| formula | space group | case | functional | remark | result |
|---|---|---|---|---|---|
| Mg₀.₁₂₅Cd₀.₀₆₂₅Zn₀.₈₁₂₅O/indium arsenide heterostructure, (0001) orientation, at the in-plane lattice constant of GaN | - | - | ML-HSE06+SOC | this method failed a lab check | hole barrier from Mg₀.₁₂₅Cd₀.₀₆₂₅Zn₀.₈₁₂₅O into InAs -1.20 eV |
| monolayer MoS2 on In(001) | - | - | ML-r²SCAN+rVV10 | - | rigid work of separation 0.43 J/m^2 |
| amorphous Mg36Y27Si24Mo13 oxynitride with 18% N | - | - | ML-r²SCAN | a learned potential made the glass | static dielectric constant 13.4 |
| Yb₃Si₅/6H-SiC (0001̄) interface | - | - | ML-r²SCAN with HSE06 band edges | this method failed a lab check | electron barrier height 1.89 eV |
| Fe₂Cs₂TeSe₃ | I4̄m2, #119 | - | ML-r²SCAN | - | formation energy per atom -0.85 eV/atom |
| intermetallic TiCd₃(112) | I4/mmm, #139 | - | ML-r²SCAN | - | E_vac − E_F 4.07 eV |
| Pd(111) on Ca-ended CaZrO3(010) (orthorhombic perovskite structure) | - | - | ML-r²SCAN+rVV10 with HSE06 band edges | - | electron barrier height 2.70 eV |
| Ba2MoSeS5 | Cmc21 | - | ML-r²SCAN+rVV10 | - | m_h 1.79 mₑ |
| yttrium nickel antimonide (Y₂NiSb₂) | P6₃/mmc, #194 | - | ML-r²SCAN | - | shear modulus μ 41.1 GPa |
| Au2Ga on InGaP2(001) | - | - | ML-r²SCAN | - | interface energy 0.41 J/m^2 |
| MoVTlNdO₈ | P1̄, #2 | - | ML-r²SCAN | - | m_h 6.9 mₑ |
| ZnCdGe₂P₄ | I4̄, #82 | interstitial Mg atom | an ML model of the study of a defect (r²SCAN, against HSE06's band edges) | further charges may be stable | defect formation energy at mid-gap under the most favorable growth conditions 2.54 eV |